Surrogate-model predictions for real and hypothetical materials.

Calculations on a-SiO$_{2}$/a-HfO$_{2}$ (oxide layer: 50% Mg + 50% Li) with ML-r²SCAN (remark: a learned potential made the glass; this method failed a lab check; the HfO2 is largely crystalline) yield a threshold-voltage change (ΔV$_{TH}$) of -0.648 V.
Calculations on P vacancy in CaMg2P2 (P-3m1) with ML-HSE06 (remark: further charges may be stable) yield a donor level (1+/0) above E$_{v}$ of 2.05 eV.